Surrogate-model predictions

Pm-3m YbIn (111) deposited on Pm-3m TbHg (110) | estimated r2SCAN+rVV10 | interfacial work of separation 1.85 J/m²
Pnnm CrB4 (100) deposited on Cmc2_1 Gd3GaO6 (110) | estimated r2SCAN+rVV10 (remark: this method failed a lab check: work of separation) | interfacial work of separation 2.35 J/m²
P6_3/mmc Ti2GaC (0001) deposited on P6_3/mmc K3Bi (10-10) | estimated r2SCAN+rVV10 (remark: this method failed a lab check: work of separation) | interfacial work of separation 1.08 J/m²
Nb-terminated Nb2AlC (0001) covered by Pt (001) | estimated r2SCAN+rVV10 (remark: this method has passed no lab check, and failed one on pairs that react) | interfacial work of separation 6.68 J/m²
I4/mmm SnF4 (001) deposited on P-3m1 MgBe2N2 (10-11) | estimated r2SCAN+rVV10 | interfacial work of separation 0.76 J/m²
P63/mmc Ru(10-10) on P6/mmm NbAu2(10-11) | estimated r2SCAN+rVV10 | interfacial work of separation 4.48 J/m²
F-43m BN (100) deposited on Pnma LaBO3 (101) | estimated r2SCAN+rVV10 | interfacial work of separation 2.7 J/m²
P63/mmc Ti(0001) on Fm-3m Ac(110) | estimated r2SCAN+rVV10 | interfacial work of separation 2.33 J/m²
P6_3/mmc La (0001) deposited on Pm-3m NdB6 (111) | estimated r2SCAN+rVV10 | interfacial work of separation 2.13 J/m²
P4/nmm TaMoN (001) deposited on Pmn2_1 AgCd2GaS4 (100) | estimated r2SCAN+rVV10 (remark: this method failed a lab check: work of separation) | interfacial work of separation 1.16 J/m²
Amm2 BaTiO3(100) on Pnma SrHfO3(101) | estimated r2SCAN+rVV10 | interfacial work of separation 3.07 J/m²
Cccm SrGa2Te4 (010) deposited on P6_3mc ZnO (0001)A | estimated r2SCAN+rVV10 | interfacial work of separation 1.04 J/m²